Estimates, from a fitted model

Columns: ML-estimated thermal conductivity [W/mK]; ML-estimated melting point [kelvins]; ML-estimated enthalpy of formation [eV/atom]; ML-estimated atomic volume [Å³]; ML-estimated Young's modulus [GPa]
I2O7 is 5.6 465 -0.14 14.39 58
Cl0.9Sn0.1 is 1.22 272 -0.61 29.7 11.9
NaPSe2 is 1.50 712 -0.60 25.0 28.5
Ti0.9In0.1 is 5.7 1671 -0.10 17.89 130
Zn7Si3SnO15 is 3.77 1675 -2.32 12.22 112
CrSb0.01P1.99 is 14.8 1547 -0.42 12.93 326
PrAgTe2 is 0.89 1401 -1.11 29.6 57
Mn2Ga3Ag3Se8 is 0.74 1106 -0.59 24.6 47.6
NiMg2P12 is 3.98 1095 -0.33 18.38 107
NbCoPb is 6.8 1385 -0.04 18.19 170
Ca2ReYO6 is 2.89 2094 -2.95 12.79 176
NbCu3Se0.08S3.92 is 3.80 1416 -0.71 20.4 62